Rough figures, taken from calculations and perturbed at random

| compound | symmetry | system | theory | remark | result |
|---|---|---|---|---|---|
| wurtzite GaN | P63mc | C on N's site next to P on N's site | approximate HSE06 | - | pairing energy (C$_{N}^{-}$ + P$_{N}^{0}$ ⇌ (C$_{N}$–P$_{N}$)$^{-}$, isolated defects minus complex) 0.17 eV |
| monoclinic Ga$_2$O$_3$ | - | nearest-neighbor Li$_{Ga}$–F$_{O}$ pair | approximate HSE06 | - | pairing energy (F$_{O}^{+}$ + Li$_{Ga}^{+}$ ⇌ (F$_{O}$–Li$_{Ga}$)$^{2+}$, isolated defects minus complex) -0.33 eV |
| monoclinic HfO$_2$ | P2$_1$/c | nearest-neighbor N$_{i}$–Ta$_{Hf}$ pair | approximate HSE06 | Ta_Hf–N_i(-2) can rearrange into a lower defect; Ta_Hf–N_i can rearrange into a lower defect; N_i(-3) can rearrange into a lower defect; the host may rearrange around N_i(-3); N_i can rearrange into a lower defect | pairing energy (Ta$_{Hf}^{+}$ + N$_{i}^{3-}$ ⇌ (Ta$_{Hf}$–N$_{i}$)$^{2-}$, isolated defects minus complex) 0.97 eV |